Compound	Method	Remark	Work of interfacial separation [J/m^2]
P-62m Pd2Si(0001) on Pbam Pb3O4(110)	ML-r2SCAN+rVV10	this method failed a lab check	1.36